Estimates, from a fitted model

Columns: ML-estimated a-axis length [ångströms]; ML-estimated atomic volume [Å^3]
HfSn$_3$ [P4/mmm], 4.313, 23.2
Hf$_2$GaB [P6$_3$/mmc], 3.665, 16.16
B$_2$CFe [R$\bar{3}$m], 3.199, 7.59
Ba2Co(SF)2 [I4/mmm], 4.310, 20.8
NiCu$_2$SiS$_4$ [I$\bar{4}$2m], 5.401, 17.42
NdRh0.8Ge0.2In5 [P4/mmm], 4.596, 23.3
PrPSe$_4$ [I4$_1$/acd], 11.49, 27.2
Ga$_3$Rh$_9$Ta$_4$ [P$\bar{6}$2c], 6.59, 14.75
Fe$_{0.95}$Co$_{0.05}$P$_2$O$_4$ [P4$_2$/mbc], 9.18, 13.15
Pb$_2$SnSb$_{0.25}$Ta$_{0.75}$O$_{6.5}$ [Fd$\bar{3}$m], 8.17, 13.92
Sb$_{1.3}$As$_{0.7}$ [R3m], 4.189, 27.0
CsZrBr$_3$ [P6$_3$/mmc], 7.43, 32.5
In$_{0.2}$Pr$_{1.8}$O$_3$ [Ia$\bar{3}$], 11.43, 16.71
Lu$_4$PdNi [F$\bar{4}$3m], 10.94, 22.7
Cs0.03Rb0.97CeSe2 [R-3m], 4.558, 33.3
TaH3 [Pm-3n], 4.286, 6.92